Estimates, from a fitted model

# ML-estimated band gap E_g [electron-volts]; ML-estimated atomic volume [Å³]
Li<sub>3</sub>AlSe<sub>3</sub>, 3.8 21
CsSb<sub>3</sub>F<sub>10</sub>, 5.1 18.0
Yb<sub>0.6</sub>Sc<sub>0.4</sub>Sb<sub>2</sub>S<sub>4</sub>, 1.0 24
Ba<sub>2</sub>AlCuS<sub>4</sub>, 2.9 25
SrFe<sub>4</sub>NiO<sub>8</sub>, 1.8 11.7
W<sub>0.97</sub>Bi<sub>0.03</sub>O<sub>3</sub>, 2.7 13.8
NdBiW<sub>2</sub>S<sub>9</sub>, 1.4 23
BiCl<sub>2.88</sub>Br<sub>0.12</sub>, 3.3 27
SiHg<sub>7</sub>P<sub>4</sub>Br<sub>6</sub>, 1.9 26
Ga<sub>5.7</sub>Al<sub>0.3</sub>C<sub>10</sub>Pb, 1.9 15.2
EuTlPSe4, 1.8 29
ZnTe<sub>0.97</sub>S<sub>0.03</sub> (F-43m), 2.2 28
Re<sub>0.1</sub>Te<sub>1.9</sub>O, 1.1 24
CsAlP2Se6, 2.6 29
AgMgSbSe3, 1.3 24
ZnMnGd<sub>2</sub>O<sub>6</sub>, 2.3 11.3
TeH8C4I1.92Se0.08, 2.3 14.9
RbC1.2P1.8O3, 5.0 16.8
MnTeO<sub>4</sub>, 2.5 12.2
SrTlI3 (Cmcm), 3.5 41
Rb<sub>2</sub>Ba<sub>3</sub>(As<sub>2</sub>O<sub>7</sub>)<sub>2</sub>, 4.7 17.5
GdLaO<sub>3</sub>, 5.6 15.5
Tl<sub>2</sub>PdF<sub>6</sub>, 2.4 16.8
Y<sub>6</sub>Tl<sub>3</sub>Cu<sub>9</sub>Se<sub>16</sub>, 1.4 23
Na1.6K0.4PdF6, 2.6 13.9
CuOs<sub>3</sub>Cl<sub>6.65</sub>Br<sub>0.35</sub>, 1.4 21
AlSb<sub>2</sub>Te<sub>0.15</sub>Se<sub>3.85</sub>Br, 1.4 28
BaTe<sub>1.2</sub>Se<sub>0.8</sub>H<sub>2</sub>O<sub>8</sub>, 4.0 13.3
Cd<sub>0.97</sub>Ni<sub>0.03</sub>S, 2.5 25
CoSbO<sub>4</sub>, 1.9 10.4
Cu0.735In0.2698Cr0.4402Ge0.285S2, 1.5 19.1
YRbSi<sub>2</sub>N<sub>4</sub>, 4.2 13.6